Q: What does ML-r²SCAN+rVV10 give for C$_{18}$H$_{22}$I$_4$N$_{10}$O$_3$Re$_2$ (C2/m)?
A: The distance to the next valence band is 0.023 eV.